ML estimates for possibly hypothetical materials (not calculations).

When Ag₁₀Bi₄O₃ (space group I4/mmm) is calculated with ML-DFT (r2SCAN), the formation energy from the elements is -0.19 eV atom⁻¹.

We ran ML-DFT (r2SCAN) on KNdF4 (space group P-6) and found that its formation energy from the elements is -3.86 eV atom⁻¹.